Properties predicted by machine learning (not calculations)

When non-crystalline S-Ga-Ge-Al-Sb (28 at.% Ga, 17 at.% Ge, 17 at.% Al and 6 at.% Sb, balance S) is calculated with ML-r²SCAN+D3 (remark: a learned potential made the glass), the energy of formation (E_form) is -0.6 eV per atom.
When La₃Au₂Al₃ (Cmcm, No. 63) is calculated with ML-DFT-r2SCAN, the formation energy from the elements is -0.7 eV per atom.
When oxygen substituting for sulfur (O_S) in Cu₂HgSiSe₂S₂ (Fmm2, No. 42) is calculated with ML-r²SCAN with HSE06 band edges (remark: further charges may be stable), the acceptor level (0/-) above Ev is 1.4 eV.
When GaSbS₄ (P2₁/c, No. 14) is calculated with ML-DFT-r2SCAN, the formation energy from the elements is -0.4 eV per atom.
We ran ML-r²SCAN+rVV10 on the CuAu(101)/FeB-type TiSi(210) interface (remark: this method failed a lab check) and found that its interfacial cleavage energy is 2.6 J/m^2.
When Ti₂V₇Sn₂W₅ (R3̄m, No. 166) is calculated with ML-DFT-r2SCAN, the free-carrier plasma frequency is 2.5 eV.
When a neutral vacancy on the sulfur sublattice (V_S) in AuScSnS₃ (Cmcm, No. 63) (S-rich growth conditions) is calculated with ML-DFT-r2SCAN, the E_f is 1.8 eV.
We ran ML-DFT-r2SCAN on amorphous Cu52Hf16Ga28Nb4 (remark: a learned potential made the glass) and found that its formation energy relative to the pure elements is -0.1 eV per atom.
When the In₀.₇₅Ga₀.₂₅P/MgS₀.₃₁₂₅Se₀.₅₆₂₅Te₀.₁₂₅ interface grown on InP(001) is calculated with ML-HSE06+SOC (remark: this method failed a lab check), the valence band offset ΔEv (positive if lower in MgS₀.₃₁₂₅Se₀.₅₆₂₅Te₀.₁₂₅) is 1.0 eV.
When I4/mmm In(001) on F4̄3m DyNiSb(100) is calculated with ML-r²SCAN+rVV10 (remark: this method failed a lab check), the work of separation (WoS) is 1.7 J/m^2.
When Mn as a dilute alloying solute in W (Im3̄m, No. 229) is calculated with ML-DFT-r2SCAN, the heat of solution with respect to the pure elemental solute is 0.6 eV.
When NaPu₂UI₈Br₄ (P1̄, No. 2) is calculated with ML-DFT-HSE06, the predicted band-gap energy is 1.8 eV.
We ran ML-DFT-r2SCAN on La₃InZr₂N₄ (P6₃/mmc, No. 194) and found that its formation energy from the elements is -1.5 eV per atom.
When Ba₃₅MgO₃₆ (P3m1, No. 156) is calculated with ML-DFT-r2SCAN, the average linear thermal expansion coefficient at 300 K is 13 10⁻⁶/K.
We ran ML-optB86b-vdW on AcZnSe₂ (Pbcm, No. 57) and found that its formation energy from the elements is -1.4 eV per atom.
We ran ML-HSE06+SOC on the Si₀.₁₂₅Ge₀.₈₇₅/Al₀.₄₃₇₅Ga₀.₅₆₂₅As interface grown on In₀.₆₈₇₅Al₀.₃₁₂₅P(110) (remark: this method failed a lab check) and found that its conduction band offset ΔEc (positive if lower in Si₀.₁₂₅Ge₀.₈₇₅) is 0.4 eV.
When monolayer α-In2Se3 (tetrahedral In down) on Mg(10-10) is calculated with ML-r²SCAN+rVV10, the unrelaxed separation energy per unit area is 1.1 J/m^2.
We ran ML-DFT-r2SCAN on the (0001) face of Y₂S₃ (R3̄c, No. 167) and found that its ionization energy is 7.5 eV.
We ran ML-DFT-HSE06 on Cs₃Rb₃As₂₂ (Cm, No. 8) and found that its predicted band-gap energy is 1.9 eV.
When a Ga/GaP(100) Schottky contact is calculated with ML-r²SCAN with HSE06 band edges (remark: this method failed a lab check), the Ec − EF at the interface is 1.3 eV.
When a film of P4₁2₁2 SiO₂(001) on Cmc2₁ K₂S₃(010) is calculated with ML-r²SCAN+rVV10 with HSE06 band edges, the valence band offset ΔEv (positive if lower in K₂S₃) is -3.6 eV.
We ran ML-RPBE on the (101̄1) face of Ba₂Sr₃Ca₃ (R32, No. 155) and found that its RPBE adsorption energy of N is -1.1 eV.
When Ni₈RuSe₈ (Fm3̄m, No. 225) is calculated with ML-DFT-r2SCAN, the free-carrier plasma frequency is 2.6 eV.
We ran ML-DFT-HSE06 on monazite-type NdAsO₄ and found that its ε∞ is 3.4.